Machine-learning estimates, not calculations

We ran ML-estimated HSE06 on a single S atom replacing O and Cu at an interstitial site side by side in bixbyite Sc2O3 (remark: shallow levels aren't counted) and found that its transition level above valence band (+6/+4) is 0.84 eV.
We ran ML-r2SCAN on diffusing As interstitials in charge state +3 in BeO (wurtzite) and found that its energy barrier for diffusion (excluding formation) is 2.08 eV.
We ran ML-estimated HSE06 on a complex of Lu in place of one Sn atom and a Zn_Sn substitution in rutile SnO2 (P42/mnm) (remark: shallow levels aren't counted) and found that its location of ε(+1/0) above the valence band edge is 0.39 eV.
When Ru(i), q = +1 in SiC (P63mc) (4H) is calculated with ML-HSE06, the kinetic barrier to long-range diffusion is 2.28 eV.
When interstitial S diffusion in InP (F-43m) (zinc-blende, charge +2) is calculated with ML-estimated r2SCAN, the rate-limiting migration barrier is 1.21 eV.
When a single F interstitial as a nearest neighbour of Zr substituting for Al in corundum (Al2O3) is calculated with ML-predicted HSE06, the reaction energy gain for Zr_Al(0) + F_i(-1) → Zr_Al–F_i(-1) is 0.75 eV.
We ran surrogate HSE06 on As at a site normally held by Ga as a nearest neighbour of a single Al atom replacing Ga in hexagonal GaN (remark: shallow levels aren't counted) and found that its transition level above valence band (+2/0) is 2.47 eV.
We ran ML-r2SCAN on the W_Ga–V_Ga complex with charge 0 in GaSb (F-43m) (zinc-blende) and found that its migration barrier is 2.06 eV.
When the nearest-neighbour pair of a single Ag atom replacing Si and one C atom in place of a host Si atom in silicon is calculated with ML-predicted HSE06, the binding energy, neutral complex from neutral partners is 0.77 eV.
We ran ML-estimated HSE06 on a complex of Zn replacing a Mo atom and a H atom at an interstitial site in bulk 2H-MoS2 and found that its energy released by the reaction Zn_Mo(-1) + H_i(+1) → Zn_Mo–H_i(0) is 1.07 eV.
We ran surrogate HSE06 on one Ti atom in place of a host Hf atom directly beside W at a site normally held by Zr in Hf0.5Zr0.5O2 in hafnia's polar orthorhombic form, with Hf and Zr in alternate (001) planes (remark: shallow levels aren't counted) and found that its -1/-2 level below the conduction band minimum is 0.74 eV.
We ran ML-estimated HSE06 on the N interstitial paired with C substituting for As at nearest-neighbour distance in zinc-blende GaAs (F-43m) and found that its binding energy when E_F lies at the conduction band's bottom is 0.17 eV.
When Co interstitial [+3] in zinc-blende GaP is calculated with estimated r2SCAN, the migration enthalpy is 1.09 eV.
When the W_Hf-Co_i complex in monoclinic HfO2 is calculated with surrogate HSE06 (remark: shallow levels aren't counted), the thermodynamic charge transition level (+4/+3) from the valence band is 2.08 eV.
We ran ML-r2SCAN on C on the O site paired with a O vacancy carrying total charge -2 in ZrO2 (monoclinic) and found that its migration barrier is 2.93 eV.
We ran surrogate HSE06 on the N_O-Ni_i complex in cubic Y2O3 (Ia-3) and found that its binding energy of the +3 complex is 0.21 eV.
When a single Mo atom replacing Ga next to the Ti-on-Ga substitution in β-Ga2O3 is calculated with estimated HSE06, the binding energy (attraction positive) for Mo_Ga(+1) + Ti_Ga(+1) → Mo_Ga–Ti_Ga(+2) is -0.32 eV.
We ran ML-predicted HSE06 on a Sr_In substitution beside Mg replacing a Zn atom in InGaZnO4 (P2/m) (an ordered alloy) (remark: shallow levels aren't counted) and found that its transition level above valence band (0/-1) is 0.46 eV.
When the Li-on-Si substitution next to a vacancy left by a missing Si atom in beta-Si3N4 is calculated with ML-estimated HSE06, the pair binding energy (Li_Si(-3) + v_Si(-3) → Li_Si–v_Si(-6)) is -2.4 eV.
When Nb on the W site paired with Si replacing a W atom in bulk 2H-WSe2 is calculated with ML-HSE06, the binding energy associated with Nb_W(-1) + Si_W(0) + h⁺ → Nb_W–Si_W(0) is 0.07 eV.
We ran estimated HSE06 on a chromium interstitial next to an extra, interstitial hydrogen atom in argutite (GeO2) (remark: shallow levels aren't counted) and found that its transition level for +3/+2 relative to the VBM is 2.25 eV.
We ran ML-HSE06 on Zr on the Ca sublattice next to an interstitial N atom in alpha-CaF2 and found that its defect-pair binding energy for Zr_Ca(+2) + N_i(+2) → Zr_Ca–N_i(+4) is -1.28 eV.
When the Si_O-C_i pair in α-quartz SiO2 (P3221) is calculated with ML-HSE06 (remark: shallow levels aren't counted), the depth of the 0/-1 level below the CBM is 2.02 eV.
When Cd at a site normally held by Zr directly beside a single Ag atom replacing Zr in zircon, ZrSiO4 is calculated with ML-estimated HSE06, the binding energy (positive if they attract) (between neutral defects) is 0.51 eV.